Machine-learning estimates, not calculations

When a film of TaN(11-20) (P-62m) on HfRu(100) (Pm-3m) is calculated with ML-estimated r²SCAN+rVV10, the work of separation W_sep is 4.6 J/m2.